A fitted model's guesses.

Calculations on BiCuO2 [P21/m, No. 11] (temp. 300 K) with ML-r2SCAN+rVV10 yield a Wigner coherence term as a percentage of total κL of 3.9.
Calculations on ordered Al0.75Ga0.25P [P-43m, No. 215] (temp. 300 K) with ML-r2SCAN meta-GGA yield a Wigner coherence term as a percentage of total κL of 0.5.
Calculations on hexagonal perovskite Ba3Cr2WO9 (temp. 300 K) with ML-r2SCAN+U yield a Wigner coherence term as a percentage of total κL of 6.0.
Calculations on Ni2GdTaO6 [C2, No. 5] (temp. 300 K) with ML-r2SCAN+U yield a Wigner coherence term as a percentage of total κL of 7.9.
With ML-r2SCAN meta-GGA, we obtain for NaMn2O2Br [P6222] (at 300 K) a Wigner coherence term as a percentage of total κL of 8.3.
Calculations on Ga2Se2O7 [Imma] (at 300 K) with ML-r2SCAN meta-GGA yield a Wigner coherence term as a percentage of total κL of 17.6.
Calculations on Na8SiP4 [Fd-3m, No. 227] (temp. 300 K) with ML-r2SCAN meta-GGA yield a Wigner coherence term as a percentage of total κL of 22.9.
Calculations on Ag6O3F4 [P212121, No. 19] (temp. 300 K) with ML-r2SCAN meta-GGA yield a Wigner coherence term as a percentage of total κL of 32.0.
With ML-r2SCAN meta-GGA, we obtain for Lu3PdO6 [P-1, No. 2] (temp. 300 K) a Wigner coherence term as a percentage of total κL of 4.8.
With ML-r2SCAN meta-GGA, we obtain for Cs2Mg3Te12O31 [P3m1, No. 156] (temp. 300 K) a Wigner coherence term as a percentage of total κL of 25.6.
With ML-r2SCAN meta-GGA, we obtain for Ca2BiO2(AsO4) [Cmc21, No. 36] (temp. 300 K) a Wigner coherence term as a percentage of total κL of 19.9.
With ML-r2SCAN meta-GGA, we obtain for CaTm2ZnO5 [Pnma, No. 62] (temp. 300 K) a Wigner coherence term as a percentage of total κL of 13.5.
With ML-r2SCAN meta-GGA, we obtain for RuO(PO4) [C2/c, No. 15] (temp. 300 K) a Wigner coherence term as a percentage of total κL of 4.1.
With ML-r2SCAN+U, we obtain for KFeAsO6 [C2/c, No. 15] (temp. 300 K) a Wigner coherence term as a percentage of total κL of 5.3.
Calculations on Ba2YTaSe6 [I4/m] (at 300 K) with ML-r2SCAN meta-GGA yield a Wigner coherence term as a percentage of total κL of 30.0.
With ML-r2SCAN meta-GGA, we obtain for Sr2Gd(CO3)2F3 [Pbcn, No. 60] (temp. 300 K) a Wigner coherence term as a percentage of total κL of 24.7.
Calculations on AsBi2F8 [Cmmm, No. 65] (temp. 300 K) with ML-r2SCAN meta-GGA yield a Wigner coherence term as a percentage of total κL of 35.2.
With ML-r2SCAN+rVV10, we obtain for Ba2Mg2As3 [C2/m, No. 12] (temp. 300 K) a Wigner coherence term as a percentage of total κL of 4.9.
Calculations on Cu2InGaTe2Se2 [C2, No. 5] (temp. 300 K) with ML-r2SCAN+rVV10 yield a Wigner coherence term as a percentage of total κL of 1.5.
With ML-r2SCAN+U, we obtain for SrCdMnF6 [P312, No. 149] (temp. 300 K) a Wigner coherence term as a percentage of total κL of 13.9.
With ML-r2SCAN meta-GGA, we obtain for BaLu2O4 [Cmcm, No. 63] (temp. 300 K) a Wigner coherence term as a percentage of total κL of 4.1.
With ML-r2SCAN meta-GGA, we obtain for Nd2Cd(SO4)2(TeO3)2 [P-1, No. 2] (temp. 300 K) a Wigner coherence term as a percentage of total κL of 30.1.
With ML-r2SCAN meta-GGA, we obtain for Na5SrTaP4 [Cc, No. 9] (temp. 300 K) a Wigner coherence term as a percentage of total κL of 18.3.
Calculations on YMg2TaN4 [Pmn21, No. 31] (temp. 300 K) with ML-r2SCAN meta-GGA yield a Wigner coherence term as a percentage of total κL of 0.8.